Estimated by a model fitted to DFT

formula  theory  remark  result
orthorhombic InS(010) deposited on antifluorite Be2C(111)  estimated r2SCAN+rVV10  -  work of separation (WoS) 0.63 J m⁻²
cubic Rb2Te(111) deposited on orthorhombic BaI2(001)  estimated r2SCAN+rVV10  -  work of separation (WoS) 0.27 J m⁻²
P63/mmc Tc(0001) on P-3m1 PtSe2(0001)  estimated r2SCAN+rVV10  -  work of separation (WoS) 1.88 J m⁻²
tetragonal HfSiS(001) deposited on orthorhombic PdSi(011)  estimated r2SCAN+rVV10  -  work of separation (WoS) 0.68 J m⁻²
orthorhombic Y3Ge5(001) deposited on tetragonal LaOF(001)  estimated r2SCAN+rVV10  this method failed a lab check: work of separation  work of separation (WoS) 1.29 J m⁻²
rock-salt NaH(100) deposited on orthorhombic LiB3O5(100)  estimated r2SCAN+rVV10  -  work of separation (WoS) 0.46 J m⁻²
fcc Pb(110) deposited on hexagonal NbN(10-12)  estimated r2SCAN+rVV10  -  work of separation (WoS) 2.37 J m⁻²
fcc Pd(110) deposited on orthorhombic Sb2S3(100)  estimated r2SCAN+rVV10  this method failed a lab check: work of separation  work of separation (WoS) 2.16 J m⁻²
R-3m NaYS2(10-11) on P63/mmc InSe(0001)  estimated r2SCAN+rVV10  -  work of separation (WoS) 0.23 J m⁻²
cubic Mo3Ge(110) deposited on cubic Pd16S7(110)  estimated r2SCAN+rVV10  -  work of separation (WoS) 3.98 J m⁻²
orthorhombic Co2Si(101) deposited on hexagonal CaAgAs(10-10)  estimated r2SCAN+rVV10  this method failed a lab check: work of separation  work of separation (WoS) 2.86 J m⁻²
hexagonal Hf(10-10) deposited on cubic AuZn(110)  estimated r2SCAN+rVV10  -  work of separation (WoS) 3.47 J m⁻²
hexagonal Zr(0001) deposited on cubic BaS(100)  estimated r2SCAN+rVV10  this method failed a lab check: work of separation  work of separation (WoS) 1.18 J m⁻²
orthorhombic Mo2C(010) deposited on rhombohedral Ba2BiSbO6(10-14)  estimated r2SCAN+rVV10  this method failed a lab check: work of separation  work of separation (WoS) 2.54 J m⁻²
cubic ZnS(110) deposited on tetragonal Ba2ZrO4(001)  estimated r2SCAN+rVV10  -  work of separation (WoS) 0.51 J m⁻²
cubic LuMg(100) deposited on fcc Ag(111)  estimated r2SCAN+rVV10  -  work of separation (WoS) 2.51 J m⁻²
hexagonal Hf5Ge3(10-10) deposited on B2 TbMg(100)  estimated r2SCAN+rVV10  -  work of separation (WoS) 2.93 J m⁻²
orthorhombic BiTi8O7(010) deposited on rhombohedral Ba3Nb2O8(01-12)  estimated r2SCAN+rVV10  this method failed a lab check: work of separation  work of separation (WoS) 0.96 J m⁻²
Fm-3m TbTe(100) on P4/nmm PaAs2(001)  estimated r2SCAN+rVV10  -  work of separation (WoS) 0.95 J m⁻²
γ′-Cu3Al(100) deposited on M'-GdTaO4(11-1)  estimated r2SCAN+rVV10  this method failed a lab check: work of separation  work of separation (WoS) 0.81 J m⁻²
tetragonal Ba2ZnN2(001) deposited on antifluorite K2Te(111)  estimated r2SCAN+rVV10  -  work of separation (WoS) 0.37 J m⁻²
hexagonal Nb3Te4(10-10) deposited on rhombohedral Sb(01-15)  estimated r2SCAN+rVV10  -  work of separation (WoS) 0.73 J m⁻²
tetragonal Fe2B(001) deposited on defect chalcopyrite ZnIn2Se4(001)  estimated r2SCAN+rVV10  this method failed a lab check: work of separation  work of separation (WoS) 2.32 J m⁻²
Co(0001)–rutile-structured MgF2(100) interface  estimated r2SCAN+rVV10  this method failed a lab check: a work of adhesion's change between two substrates  interfacial cleavage energy 0.37 J m⁻²